Approximate values: calculated results with some random noise added.

For the Al_Ge-Al_Ge associate in Ge, the minimum computed energy of the pair at 4.01 Å relative to the pair at its shortest separation (total charge -2) expected from approximate DFT (r2SCAN) is -0.7 eV.
Turning to Ca on Ga's site next to Ca on Ga's site in wurtzite GaN (P63mc), the approximate DFT (r2SCAN) minimum computed energy of the pair at 4.5 Å relative to the pair at its shortest separation (total charge -2) amounts to -0.50 eV.
If you need the minimum computed energy of the pair at 4.94 Å relative to the pair at its shortest separation (total charge -2) for the N_O-Ga_Zr associate in monoclinic ZrO2 (P21/c), approximate DFT (r2SCAN) gives 0.11 eV.
For the minimum computed energy of the pair at 4.44 Å relative to the pair at its shortest separation (total charge 0) for the Se_S-O_S associate in 2H-MoS2 (P63/mmc), the approximate DFT (r2SCAN) value is 0.1 eV.
We report the approximate DFT (r2SCAN) minimum computed energy of the pair at 3.79 Å relative to the pair at its shortest separation (total charge 0) for the Vac_Zn-Vac_O associate in O1 Zn1 as about 1.30 eV.
This section concerns the F_C-Be_Si associate in 4H-SiC, whose minimum computed energy of the pair at 3.61 Å relative to the pair at its shortest separation (total charge +1) in approximate DFT (r2SCAN) is 1.90 eV.
The approximate DFT (r2SCAN) number for the minimum computed energy of the pair at 3.74 Å relative to the pair at its shortest separation (total charge +1) of F on O's site next to Ti on Hf's site in HfZrO4 (Pc, an ordered alloy) is about 0.2 eV.
In approximate DFT (r2SCAN), the minimum computed energy of the pair at 4.56 Å relative to the pair at its shortest separation (total charge -1) associated with the Mg_Zn-Li_Zn associate in O1 Zn1 is 0.0 eV.
The approximate DFT (r2SCAN) minimum computed energy of the pair at 3.52 Å relative to the pair at its shortest separation (total charge 0) for the F_O-Al_Hf associate in orthorhombic Hf1 O2 (Pca21) is about 0.27 eV.
Next is the Vac_O-Si_Al associate in alpha-Al2O3 (remark: Si_Al–v_O can rearrange into a lower defect), where approximate DFT (r2SCAN) puts the minimum computed energy of the pair at 3.22 Å relative to the pair at its shortest separation (total charge +3) at -0.10 eV.
Checked the approximate DFT (r2SCAN) minimum computed energy of the pair at 4.56 Å relative to the pair at its shortest separation (total charge 0) for Al on Zn's site next to Na on Zn's site in wurtzite ZnO (P63mc) and got about 0.41 eV.
Note that the approximate DFT (r2SCAN) minimum computed energy of the pair at 4.61 Å relative to the pair at its shortest separation (total charge -2) for the Vac_S-Ti_Mo associate in molybdenite (MoS2) (P63/mmc) is 0.2 eV.
According to approximate DFT (r2SCAN), the minimum computed energy of the pair at 5.02 Å relative to the pair at its shortest separation (total charge +1) for the Vac_O-Ga_Zr associate in monoclinic ZrO2 (P21/c) equals about 0.76 eV.
For N on O's site next to a vacancy of Sc in cubic Sc2O3 (Ia-3), the minimum computed energy of the pair at 3.87 Å relative to the pair at its shortest separation (total charge -4) expected from approximate DFT (r2SCAN) is -0.9 eV.
The entry for N on O's site next to Sn on Hf's site in monoclinic HfO2 (P21/c) records the approximate DFT (r2SCAN) minimum computed energy of the pair at 4.45 Å relative to the pair at its shortest separation (total charge -1) as about 0.32 eV.
